Surrogate-model predictions

1. Fm-3m Cu(100) on P21/m TaSe3(001): ML-estimated r2SCAN+rVV10 work of separation W_sep 1.5 J m⁻²
2. α-Ga(100)/hexagonal ZnS(0001)A interface: ML-estimated r2SCAN+rVV10 (remark: this method failed a lab check: work of separation) work of separation W_sep 0.9 J m⁻²
3. bcc W(111)/cubic ZrB12(111) interface: ML-estimated r2SCAN+rVV10 work of separation W_sep 5.6 J m⁻²
4. P6/mmm YSi2(11-20) on P63/mmc AlTi4N3(0001): ML-estimated r2SCAN+rVV10 work of separation W_sep 3.3 J m⁻²
5. cubic HfPdSn(110)/cubic KMgF3(110) interface: ML-estimated r2SCAN+rVV10 work of separation W_sep 0.8 J m⁻²
6. trigonal CaMg2Sb2(0001)/orthorhombic PtO2(100) interface: ML-estimated r2SCAN+rVV10 work of separation W_sep 2.6 J m⁻²
7. rock-salt InTe(100)/rhombohedral BaSnF6(11-20) interface: ML-estimated r2SCAN+rVV10 (remark: this method failed a lab check: work of separation) work of separation W_sep 0.3 J m⁻²
8. cubic PbTiO3(100)/hexagonal Al5C3N(0001) interface: ML-estimated r2SCAN+rVV10 work of separation W_sep 1.9 J m⁻²